Estimates, from a fitted model

# ML-estimated bulk modulus B [GPa]; ML-estimated enthalpy of formation ΔH_f [eV/atom]
Nb-Ni compound Nb7.56Ni5.44 | 207 -0.20
Ag-Ga compound AgGa4 | 66 -0.04
Cr2CO4 | 116 -1.93
aluminum indium carbide Al2InC | 99 -0.09
BO3 | 15.2 -1.33
RbSbO2 | 26.0 -1.65
HgS0.97O0.03 | 28.5 -0.26
Fe0.93Mg1.07SiO4 | 143 -2.75
rhenium silicide Re5Si2 | 318 -0.21
PdRh4 | 250 0.02
LuFe0.85Mn0.15O3 (P63cm) | 172 -2.86
strontium iron oxide Sr3Fe4O9 | 119 -2.35
tantalum germanide Ta3Ge4 | 177 -0.30
gallium hydride GaH | 23.9 0.00
zirconium tantalum aluminum oxide ZrTaAlO | 189 -1.55
Ba7S8 | 46.8 -2.35